None of the values below was calculated or measured; each is a machine-learned estimate of what the named method would yield. Some random noise has been added.

The ML-HSE06 functional places the neutral-pair binding energy (positive when the pair is more stable than its separate neutral parts) for the nearest-neighbour configuration of Ag on the Ga sublattice and a single Sb atom replacing N in GaN (P63mc) at 2.10 eV.
As for an extra S atom between lattice sites where Zr meets Si(111) (remark: an idealized interface), the dopant segregation energy with ML-r2SCAN comes out at about -3.7 eV.
If ML-r2SCAN is used for an interface between Rh3Se8 (relaxed from COD 9008145) and Si(001) containing the Ni interstitial (remark: an idealized interface), the resulting minimum segregation energy (interface minus semiconductor interior, at the most favourable site) is -0.7 eV.
The ML-HSE06 prediction for the neutral-pair binding energy of P on the O sublattice and Br at a site normally held by O on neighbouring sites in bixbyite Sc2O3 is about 2.4 eV.
The ML-r2SCAN number for the interfacial work of separation (both surfaces relaxed, impurity retained by the one that binds it more strongly) of Mo(110) on LiF(001) (rock salt structure) with 3.2 atoms of H per square nanometre trapped beneath the film (remark: not checked against measurements) is about 0.06 J/m2.
The value we adopt for the ML-HSE06 defect binding energy (pair and separate parts all uncharged, positive means bound) of a defect pair in SiGe, ordered as zinc blende (the real alloy is random) with a single Bi atom replacing Ge next to the C-on-Ge substitution is 0.19 eV.
Method: ML-r2SCAN; property: segregation energy (energy change on moving the dopant from inside the semiconductor to its most stable interface site); structure: N substituting for Si at the interface between Ca (fcc) and Si(111) (remark: an idealized interface); value: -1.2 eV.
Q: What is the ML-HSE06 binding energy (drop in energy from two distant neutral defects to one neutral pair) for one Ru atom in an interstitial position and the vanadium-on-Si substitution on neighbouring sites in SiGe (F-43m)? A: 1.4 eV.
Estimated defect-pair binding energy for a pair of adjacent defects in SiGe, ordered as zinc blende (the real alloy is random) comprising N at a site normally held by Si and substitutional Co on the Ge site (remark: all defects neutral) (ML-HSE06): 1.68 eV.
The short answer is that the ML-r2SCAN segregation energy for a single vanadium interstitial at the boundary between Ge(110) and a film of Co (remark: an idealized interface) is -4.9 eV.
Note on interstitial Hf at the boundary between Si(111) and a film of HfGe (FeB type) (remark: an idealized interface): bulk-to-interface transfer energy (dopant energy at the best interface site minus that in the semiconductor) with ML-r2SCAN is about -3.0 eV.
For reference, the ML-r2SCAN segregation energy (dopant energy at the best interface site minus that inside the semiconductor) for an extra Mo atom between lattice sites at an interface site in the RhSi (FeSi type)/SiGe(001) stack (remark: an idealized interface) is -2.0 eV.
